Surrogate-model predictions

According to surrogate hybrid DFT (HSE06), Ta on Hf's site next to W on Hf's site in HfO2 [Pca21] has a binding energy of the complex (positive means attraction) for EF at midgap of 0.05 eV.
According to estimated DFT (r2SCAN), W migration by the interstitial mechanism in Al2O3 [R-3c] (corundum, charge +1) has a migration barrier of 2.81 eV.